## SrAg2SnSe3S in P-1
ML-r2SCAN+rVV10 results
remark: without LO-TO splitting
highest zone-center phonon: 331 cm-1

## Zn9NiPdRu3Pt6 in Pmmn
ML-r2SCAN, quasi-harmonic to first order results
mean linear thermal expansion at 300 K by r2SCAN: 11.0 10⁻⁶/K

## Zr2AgCd in P4/mmm, neutral vacant Ag site, Ag-rich
ML-r2SCAN results
formation energy: 1.62 eV

## monolayer GeSe on Ga(010)
ML-r2SCAN+rVV10 results
unrelaxed work of separation: 1.20 J/m²

## AlxGa1−xN (x = 0.25)/MgxZn1−xO (x = 0.1875) on ZnO(10−10)
ML-HSE06+SOC results
remark: this method failed a lab check
hole barrier from the first layer into the second: 0.02 eV

## Mg2ZnTeO6 in Pna21, O vacancy
ML-DD-RSH-CAM results
remark: further charges may be stable
transition level above valence band (+1/0): 3.60 eV

## Li4GeO4 in Cmcm, As on Ge's site
ML-HSE06 results
remark: further charges may be stable
transition level above valence band (0/-1): 4.63 eV

## Ta2WMo2O14 in C2/m
ML-r2SCAN results
electronic permittivity by r2SCAN: 4.67

## Ga2GeTe (0 0 1) surface in P-4m2
ML-r2SCAN+rVV10 results
surface energy: 0.82 J/m2

## bilayer of As4Te3Se3
ML-r2SCAN+rVV10 results
remark: this method failed a lab check
work of separation: 0.332 J/m²

## Nb7Sb6O13 in P4/mmm
ML-PBEsol results
estimated band gap: 0.00 eV

## Ni5O(OH)8 in P-3m1
ML-r2SCAN+rVV10 results
electron effective mass: 0.54 m_e